Estimated by a model fitted to DFT

ML-r2SCAN+rVV10 gives a film of lead fluoride (110) on AlGaAs2 (001) [zincblende (100)] a work of separation of 0.47 J/m².

ML-r2SCAN+rVV10 gives a film of diyttrium carbide (0001) on distrontium germanide (010) (remark: this method failed a lab check: work of separation) a work of separation of 1.37 J/m².

ML-r2SCAN+rVV10 predicts that a film of LiPd (10-10) on ferric oxide (0001) (remark: this method failed a lab check: work of separation) has a work of separation of 2.24 J/m².

ML-r2SCAN+rVV10 gives Pm-3m ScPt3(100) on Fm-3m RbCl(110) (remark: this method failed a lab check: work of separation) a work of separation of 0.5 J/m².

ML-r2SCAN+rVV10 predicts that silver (111)/vanadium carbide (110) (remark: this method has passed no lab check, and failed one on pairs that react) has a work of separation of 2.49 J/m².

ML-r2SCAN+rVV10 gives Fm-3m RbF(100) on Pnma LaLuO3(100) a work of separation of 0.63 J/m².

ML-r2SCAN+rVV10 gives a film of molybdenum (110) on silver thioarsenite (11-20) (remark: this method failed a lab check: work of separation) a work of separation of 2.54 J/m².

ML-r2SCAN+rVV10 predicts that a film of bismuth iridate (100) on manganese selenide (100) (remark: this method failed a lab check: work of separation) has a work of separation of 1.18 J/m².

ML-r2SCAN+rVV10 gives a film of dimolybdenum boride (001) on niobium-tin (100) a work of separation of 4.83 J/m².

ML-r2SCAN+rVV10 gives Pm-3m NbIr3(111) on Fm-3m Pt(100) a work of separation of 5.06 J/m².

ML-r2SCAN+rVV10 predicts that a film of disilicon dinitride oxide (100) on yttrium orthoaluminate (001) has a work of separation of 3.65 J/m².

ML-r2SCAN+rVV10 gives a film of LaRh2 (110) on hexagonal cadmium selenide (11-20) (remark: this method failed a lab check: work of separation) a work of separation of 1.74 J/m².